trigonal platinum iridium telluride Pt2IrTe6 in P-31m, trigonal; ML-r2SCAN+rVV10; estimated energy gap: 0.00 eV
non-crystalline Al0.38Ti0.36Ta0.26O1.94; ML-r2SCAN meta-GGA (remark: a learned potential made the glass); static relative permittivity: 16.9
tetragonal NbAs(101)/trigonal Ge2As2Te5(0001) Schottky contact; ML-r2SCAN+rVV10 with HSE06 band edges (remark: this method failed a lab check); n-type SBH: 0.10 eV
cubic lithium zinc phosphide Li10ZnP4 in P-43m, cubic, Zn and Li on each other's sites, charge: 0; ML-r2SCAN meta-GGA; formation energy of a close antisite pair: 0.54 eV
crystalline Ta3NbC4 gate on a-SiO2; ML-r2SCAN meta-GGA (remark: a learned potential made the glass; this method failed a lab check); Φ_m,eff: 3.99 eV
trigonal InCrLaAc3Se9 in P3_2, trigonal; ML-r2SCAN meta-GGA; valence-band hole effective mass: 1.26 m0
(0001) hexagonal Y7Gd7NF45 surface in P-6, hexagonal; ML-r2SCAN+rVV10; surface energy γ: 0.69 J/m2
Ga2SnTe4 in I4; ML-r2SCAN+rVV10; ΔE_f: -0.31 eV/atom
Sr2Ga3Cu5P2S6 in Cm, neutral P vacancy, P-rich; ML-r2SCAN meta-GGA; formation energy: 2.44 eV
Ge0.84375Si0.15625/Si heterojunction, coherently strained to (110)-oriented Ge; ML-HSE06+SOC (remark: this method failed a lab check); conduction band offset ΔE_c (positive if lower in Si0.15625Ge0.84375): -0.45 eV
monoclinic lanthanum aluminum oxide La4Al2O9 in P2_1/c, monoclinic, neutral V_O, under oxygen-rich conditions; ML-r2SCAN meta-GGA; formation energy: 6.42 eV
Ba3AgFe2 in Cmmm; ML-r2SCAN meta-GGA; Drude plasma energy ħΩ_p: 2.19 eV
BeS in P63mc, (10-10) surface, from the bulk band edges; ML-r2SCAN+rVV10; valence band maximum below the vacuum level: 6.65 eV
monoclinic Ag4ZnSc2MgF14 in P2_1, monoclinic; ML-r2SCAN+U; modulus of elasticity in shear: 21.8 GPa
monoclinic AuSnZnK2Br7 in C2/m, monoclinic; ML-r2SCAN meta-GGA; estimated energy gap: 2.41 eV
orthorhombic Ca2BiO6As in Cmc2_1, orthorhombic, Fe_Bi; ML-r2SCAN with HSE06 band edges (remark: further charges may be stable); E(+1/0) - E_VBM: 0.96 eV